Surrogate-model predictions

We ran ML-predicted HSE06 on a Li atom occupying a Si lattice site complexed with a P atom occupying a Si lattice site in ZrSiO₄ [I4₁/amd] (remark: shallow levels aren't counted) and found that its charge-state transition level (+2/+1) referenced to the VBM is 0.71 eV.
When an Al atom occupying a Ca lattice site complexed with Be at an interstitial site in CaF₂ [Fm3̄m] is calculated with ML-HSE06 (remark: shallow levels aren't counted), the charge-state transition level (+3/+1) referenced to the VBM is 5.8 eV.
When Fe at an interstitial site complexed with H at an interstitial site in diamond cubic Si [Fd3̄m] is calculated with ML-predicted HSE06 (remark: shallow levels aren't counted), the charge-state transition level (+1/0) referenced to the VBM is 0.05 eV.
We ran ML-predicted HSE06 on an As atom occupying an Al lattice site complexed with a Li atom occupying an Al lattice site in corundum (Al₂O₃) (remark: shallow levels aren't counted) and found that its charge-state transition level (+1/0) referenced to the VBM is 0.74 eV.
When an In atom occupying a Be lattice site complexed with H at an interstitial site in wurtzite BeO [P6₃mc] is calculated with ML-HSE06 (remark: shallow levels aren't counted), the charge-state transition level (+2/0) referenced to the VBM is 4.12 eV.
We ran ML-estimated HSE06 on N on O's site next to W on Y's site in cubic Y2O3 [Ia-3] (remark: shallow levels aren't counted) and found that its charge-state transition level (+3/+2) referenced to the VBM is 1.14 eV.
When a Cl atom occupying an As lattice site complexed with a Sc atom occupying a Ga lattice site in zincblende GaAs [F4̄3m] is calculated with surrogate HSE06 (remark: shallow levels aren't counted), the charge-state transition level (+2/0) referenced to the VBM is 0.92 eV.
We ran estimated HSE06 on a Ca atom occupying a Si lattice site complexed with a Cl atom occupying a C lattice site in 4H-SiC [P6₃mc] (remark: shallow levels aren't counted) and found that its charge-state transition level (+1/0) referenced to the VBM is 2.58 eV.
When a Se atom occupying an O lattice site complexed with the O self-interstitial in alpha-quartz SiO₂ [P3₂21] is calculated with estimated HSE06 (remark: shallow levels aren't counted), the charge-state transition level (+2/+1) referenced to the VBM is 0.84 eV.
We ran estimated HSE06 on a B atom occupying a Zn lattice site complexed with a Sr atom occupying a Zn lattice site in cubic ZnSe (remark: shallow levels aren't counted) and found that its charge-state transition level (+1/-1) referenced to the VBM is 2.41 eV.
When a F atom occupying a N lattice site complexed with a S atom occupying a N lattice site in wurtzite GaN [P6₃mc] is calculated with ML-estimated HSE06 (remark: shallow levels aren't counted), the charge-state transition level (+3/+1) referenced to the VBM is 1.94 eV.
When Mg on Zr's site next to W on Zr's site in monoclinic ZrO2 [P21/c] is calculated with estimated HSE06 (remark: shallow levels aren't counted), the charge-state transition level (+2/0) referenced to the VBM is 0.98 eV.
We ran surrogate HSE06 on an In atom occupying a Si lattice site complexed with a N vacancy defect in β-Si₃N₄ (remark: shallow levels aren't counted) and found that its charge-state transition level (-2/-3) referenced to the VBM is 5.76 eV.
When an As atom occupying an In lattice site complexed with a Ta atom occupying an In lattice site in zincblende InP [F4̄3m] is calculated with surrogate HSE06 (remark: shallow levels aren't counted), the charge-state transition level (+2/+1) referenced to the VBM is 0.96 eV.
We ran ML-HSE06 on a N-on-B antisite complexed with a Sc atom occupying a B lattice site in h-BN (remark: shallow levels aren't counted) and found that its charge-state transition level (+1/0) referenced to the VBM is 2.04 eV.
When Mn on La's site next to S on O's site in hexagonal La2O3 [P-3m1] is calculated with estimated HSE06 (remark: shallow levels aren't counted), the charge-state transition level (+8/+7) referenced to the VBM is 0.5 eV.